Estimated by a model fitted to DFT

When the Mo–vacancy complex (Mo_Hf–V_Hf) in monoclinic hafnia (space group P2₁/c) is calculated with surrogate hybrid DFT (HSE06), the pairing energy (Mo_Hf²⁺ + V_Hf⁻ → (Mo_Hf-V_Hf)⁺, > 0 is attractive) is 0.82 eV. We ran ML-hybrid DFT (HSE06) on the N–Zn complex (N_C–Zn_C) in 4H-silicon carbide (space group P6₃mc) and found that its pairing energy (N_C⁺ + Zn_C⁻ → (N_C-Zn_C)⁰, > 0 is attractive) is 0.89 eV. We ran ML-predicted hybrid DFT (HSE06) on the Ge–Mn complex (Ge_Si–Mnᵢ) in diamond cubic silicon (space group Fd3̄m) and found that its pairing energy (neutral defects, > 0 is attractive) is 0.02 eV. We ran estimated hybrid DFT (HSE06) on the Si–vacancy complex (Si_Ga–V_N) in wurtzite gallium(III) nitride (space group P6₃mc) and found that its pairing energy (Si_Ga⁺ + V_N⁻ → (Si_Ga-V_N)⁰, > 0 is attractive) is 0.29 eV. We ran ML-hybrid DFT (HSE06) on Ba on Ga's site next to Zn on Ga's site in beta-Ga2O3 (space group C2/m) and found that its pairing energy (Ba_Ga⁻ + Zn_Ga⁻ → (Ba_Ga-Zn_Ga)²⁻, > 0 is attractive) is -0.27 eV.